Values estimated by a neural network (not first-principles results):

[ML-HSE06 + spin-orbit coupling] junction between gallium arsenide and GaAs1−xSbx (x = 0.5625), pseudomorphic on GaAs(001) (remark: this method failed a lab check): electron barrier from the first layer into the second = 0.20 eV
[ML-DFT (r2SCAN)] amorphous Sn87Li13 oxynitride with 78% N (remark: a learned potential made the glass): static dielectric constant = 19.4
[ML-r2SCAN+rVV10 with HSE06 band edges] Bi(0001) on KCl(110) (rock salt structure): electron barrier = 3.19 eV
[ML-r2SCAN+U] orthorhombic BaY2NiO5 [#71] (remark: without LO-TO splitting): top optical phonon = 743 cm⁻¹
[ML-DFT (r2SCAN)] BeZnSi2As4 [I-4], (101) surface: ionization potential = 5.12 eV
[ML-r2SCAN+U] monoclinic Ca3Ta4Co2O21 [#3]: shear modulus = 42.8 GPa
[ML-r2SCAN+rVV10] cubic ZrRu(111) on cubic zinc telluride (110) (remark: this method failed a lab check): work of separation = 2.27 J/m²
[ML-HSE06 + spin-orbit coupling] junction between CdxMg1−xTe (x = 0.0625) and CdxMg1−xTe (x = 0.5625), pseudomorphic on CdTe(110) (remark: this method failed a lab check): hole barrier from the first layer into the second = -0.34 eV
[ML-r2SCAN+rVV10] melt-quenched amorphous silicon calcium titanium oxide (Si0.63Ca0.26Ti0.11O1.74) (remark: a learned potential made the glass): Young's modulus = 68 GPa
[ML-r2SCAN, without spin-orbit coupling, over all directions] Lu2(CN2)3 [R-3c]: mean electron mass = 1.66 electron masses
[ML-DFT (r2SCAN)] triclinic Pb16PtZr12Ti3O48 [#1]: shear modulus = 54 GPa
[ML-DFT (r2SCAN)] PdGe2 [Fm-3m]: resistivity at 300 K = 22.2 μΩ cm